Machine-learning estimates, not calculations

With ML-predicted r²SCAN+rVV10, we obtain for TiAl(101) on AlN(10−10) (wurtzite structure) (remark: this method failed its lab check) an interfacial work of separation of 2.96 J m-2.
With ML-predicted r²SCAN+rVV10, we obtain for rhombohedral CrI3(0001)/rhombohedral KYS2(0001) an interfacial work of separation of 0.27 J m-2.